Estimates, from a fitted model

Columns: ML-estimated static dielectric constant; ML-estimated formation enthalpy per atom [eV atom⁻¹]; ML-estimated bulk modulus K [GPa]; ML-estimated volume per atom V₀ [Å³/atom]
Ce₂Lu₈Ti₆Te₆O₂₁ = 31 -3.1 87 16.16
PRu₂O₅ = 12 -1.6 154 11.26
CoCd5O6 = 15 -1.3 149 12.72
Ca4La3DyO10 = 24 -3.6 112 15.38
TeS2 = 16 0.00 16.3 26.2
CuCa(WO₄)₂ = 16 -2.3 114 11.95
GdAl₂O₅ = 11 -3.6 176 10.94
Ba₄GdB₃O₁₀ = 12 -3.2 82 15.16